Formula, Symmetry, Method, Electrical resistivity times electron mean free path (ρ·λ) for transport along the best axis [×10⁻¹⁶ Ω m²]
RhPd₇Pt₄, P3̄m1, ML-DFT (r2SCAN), 4.83
Sc₁₃Mn₃Ga₂Pd₁₀, Immm, ML-DFT (r2SCAN), 12.5